formula; space group; functional; effective mass of a hole (m*_h) [m0]
orthorhombic F6Na2Pu; Immm; ML-DFT-r2SCAN; 15.6